Estimates from a network trained on simulations for possibly hypothetical materials.

Task: estimate the ML-r²SCAN result for amorphous SiO$_{2}$/HfO$_{2}$ with a mixed-oxide dipole layer (75% In, 25% Y) (remark: a learned potential made the glass; this method failed a lab check; the HfO2 is largely crystalline).
Answer: threshold-voltage change (ΔV$_{TH}$) -0.210 V